{"compound": "crystalline YZrN2/ZrO2 stack, interfacial oxygen 4.5 nm⁻²", "method": "ML-r2SCAN", "remark": "a learned potential made the glass", "work of separation with slabs frozen at the interface geometry [J/m^2]": 5.05}
{"compound": "hexagonal Au2Sn12Ni3Cu3", "space_group": "P63/mmc", "method": "ML-r2SCAN", "E_f [eV atom⁻¹]": -0.05}
{"compound": "In0.1875Al0.3125Ga0.5Sb/In0.1875Ga0.8125Sb on Al0.875Ga0.125Sb(001)", "method": "ML-HSE06 + spin-orbit coupling", "remark": "this method failed a lab check", "conduction band offset of the second layer with respect to the first layer [eV]": -0.35}
{"compound": "triclinic Ga3AlSb3P", "space_group": "P-1", "method": "ML-r2SCAN+rVV10, quasi-harmonic to first order", "r²SCAN orientation-averaged coefficient of linear thermal expansion at 300 K [10⁻⁶/K]": 5.9}
{"compound": "ZnSnAsP", "space_group": "R3m", "method": "ML-HSE06, on the structure from r2SCAN+rVV10", "high-frequency dielectric constant (HSE06)": 11.3}
{"compound": "Sr2Pd3Cu", "space_group": "Pmm2", "method": "ML-r2SCAN", "ħω_p [eV]": 3.92}
{"compound": "ZrNCl monolayer supported on Sn(100)", "method": "ML-r2SCAN+rVV10", "unrelaxed interfacial cleavage energy [J/m^2]": 0.29}
{"compound": "rhombohedral La3AsTe3", "space_group": "R3c", "system": "evaluated at temperature T = 300 K", "method": "ML-r2SCAN+rVV10", "phonon thermal conductivity of the isotopically pure crystal [W/(m K)]": 1.46}
{"compound": "rhombohedral AgScO2(01-12)/cubic BeSe(100) heterojunction", "method": "ML-r2SCAN+rVV10 with HSE06 band edges", "valence band offset of the film with respect to the substrate [eV]": -1.51}
{"compound": "orthorhombic Ni9In3ScRb6S18", "space_group": "Ibam", "system": "(110) surface plane, from the bulk band edges", "method": "ML-HSE06", "IP [eV]": 5.27}
{"compound": "Ra3Sr6SnGe2O20", "space_group": "P1", "method": "ML-r2SCAN", "estimated bandgap energy [eV]": 3.41}
{"compound": "CaHBr bilayer", "method": "ML-r2SCAN+rVV10", "remark": "this method failed a lab check", "separation energy per unit area [J/m^2]": 0.278}
{"compound": "Pa3Ru7Zn4", "space_group": "C2/m", "system": "(112) surface", "method": "ML-r2SCAN", "vacuum work function [eV]": 4.04}
{"compound": "LaSnO3", "space_group": "Pnma", "system": "(101) surface", "method": "ML-r2SCAN+rVV10", "surface energy γ [J/m^2]": 0.65}
{"compound": "monoclinic RaSr2O6", "space_group": "C2/m", "method": "ML-r2SCAN", "electron band mass [mₑ]": 0.79}
{"compound": "KAl5S8", "space_group": "C2/m", "method": "ML-r2SCAN", "estimated bandgap energy [eV]": 2.75}
{"compound": "trigonal Ca2MgO3", "space_group": "P-3m1", "system": "point defect Vac_O", "method": "ML-HSE06", "remark": "further charges may be stable", "ε(+1/0) − Ev [eV]": 3.92}
{"compound": "a-Fe48Zr25Ni19Al8 (at.%)", "method": "ML-r2SCAN", "remark": "a learned potential made the glass; the modulus is about 15% above a fully relaxed glass's", "Young's modulus E [GPa]": 111}
{"compound": "amorphous Ag24S76", "method": "ML-r2SCAN+rVV10", "remark": "a learned potential made the glass", "density [g/cc]": 3.83}
{"compound": "monoclinic TiZr2GeO8", "space_group": "P2", "system": "point defect Sc_Zr", "method": "ML-HSE06", "remark": "further charges may be stable", "ε(0/−1) − Ev [eV]": 0.73}
{"compound": "triclinic BiCo2V2RaP6O22", "space_group": "P1", "method": "ML-r2SCAN+U", "electron band mass [mₑ]": 33}
{"compound": "monoclinic Sn6Co4Mn", "space_group": "Cm", "system": "(001) surface plane", "method": "ML-r2SCAN", "surface energy γ [J/m^2]": 0.97}
{"compound": "hexagonal Sn3Ba5", "space_group": "P63/mcm", "system": "(0001) surface plane", "method": "ML-r2SCAN", "vacuum work function [eV]": 2.02}
{"compound": "CuAu(101) on BeO(11−20) (wurtzite structure)", "method": "ML-r2SCAN+rVV10 with HSE06 band edges", "n-type Schottky barrier height [eV]": 5.47}
{"compound": "tetragonal PtIr11Re5Al16", "space_group": "I4mm", "method": "ML-PBEsol + spin-orbit coupling", "bulk resistivity at room temperature [micro-ohm cm]": 12.3}
{"compound": "non-crystalline Zn0.59Si0.25Zr0.16O1.23N0.12", "method": "ML-r2SCAN+rVV10", "remark": "a learned potential made the glass", "ΔEf [eV atom⁻¹]": -2.26}
{"compound": "rhombohedral Nb2Mn3Zr3Se12", "space_group": "R-3m", "method": "ML-HSE06", "estimated bandgap energy [eV]": 0.00}
{"compound": "non-crystalline Ga2O3–Al2O3 (58 mol% Ga2O3, 42 mol% Al2O3)", "method": "an ML model of a learned potential", "density [g/cc]": 3.78}
{"compound": "orthorhombic ZnMgBaS3", "space_group": "Cmcm", "method": "ML-r2SCAN", "modulus of rigidity [GPa]": 28.6}
{"compound": "P-421c Pd4Se(001) on Cc Cu2GeS3(010)", "method": "ML-r2SCAN+rVV10", "remark": "this method failed a lab check", "work of separation per unit area [J/m^2]": 2.22}
{"compound": "monoclinic In2Zn2Ag2Te3Se3", "space_group": "C2", "method": "ML-r2SCAN", "modulus of rigidity [GPa]": 17.5}
{"compound": "rhombohedral ZrCl2(0001)/hexagonal ZnO(11-20) heterojunction, fit 3", "method": "ML-r2SCAN+rVV10 with HSE06 band edges", "valence band offset of the film with respect to the substrate [eV]": 2.16}